# Neural-network predictions for real and hypothetical materials

Co and Nb on each other's sites in CoNb2O6 (space group P42/mnm) (charge: 0) was studied in ML-r2SCAN+U, where its ΔE for site exchange of a nearby atom pair equals 0.76 eV.

1L PbI2 supported on RuO2(110) was studied in ML-r2SCAN+rVV10, where its work of adhesion W_adh for rigid separation equals 0.29 J/m2.

a Sr4As2O(001) (I4/mmm)/BaF2(111) (Fm-3m) heterostructure, coincidence cell 2 was studied in ML-r2SCAN+rVV10 with HSE06 band edges, where its valence band offset ΔEv (positive if lower in BaF2) equals 5.87 eV.

Within ML-DFT (r2SCAN), Li2U2O7 (space group P-62m) is found to have an estimated energy gap of 1.80 eV.

Within ML-DD-RSH-CAM, C on P's site in RuP4 (space group P-1) (remark: further charges may be stable) is found to have a (0/−) thermodynamic transition level above the valence band edge of 0.46 eV.

Within ML-r2SCAN+rVV10, a dilute Ba solute in Bi (space group R-3m) is found to have an impurity solution energy relative to its pure element of -1.31 eV.

Within ML-r2SCAN+rVV10, orthorhombic Ca2ErS3 (space group Immm, orthorhombic) is found to have an ωp of 4.14 eV.

The (010) facet of orthorhombic FeIr4Al2B (space group Amm2, orthorhombic) was studied in ML-DFT (r2SCAN), where its surface energy γ equals 2.19 J/m2.

amorphous Ni73Al27 oxynitride with 13% N was studied in ML-r2SCAN+rVV10 (remark: a learned potential made the glass), where its Young modulus equals 121 GPa.

The (100) facet of monoclinic Y2Ge2HN3 (space group C2/m, monoclinic) was studied in ML-DFT-PBEsol, where its surface energy γ equals 0.62 J/m2.

cubic ordered Hg0.75Zn0.25S (space group P-43m, cubic) was studied in ML-DFT (r2SCAN), where its average electron effective mass equals 0.073 m_e.

Within ML-r2SCAN with HSE06 band edges, Cl_O in tetragonal Zr3SiO8 (space group I-42m, tetragonal) (defect formation energy minimized over growth conditions) (remark: further charges may be stable) is found to have a defect formation energy E^f for a mid-gap Fermi level of 0.89 eV.

the CoTe bilayer was studied in ML-r2SCAN+rVV10 (remark: this method failed a lab check), where its work of adhesion equals 0.368 J/m2.

Within ML-r2SCAN+rVV10, the NaYS2(0001) (R-3m)/TiO2(101) (I4_1/amd) interface (remark: this method failed a lab check) is found to have an interfacial work of separation of 0.44 J/m2.

C12H17BrO3 (space group P-1) was studied in ML-r2SCAN+rVV10, where its average electron effective mass equals 7.8 m_e.

Within ML-r2SCAN+rVV10, triclinic Ca3Ti6Tl6Cr3SnS22 (space group P-1, triclinic) is found to have a shear modulus G of 24.1 GPa.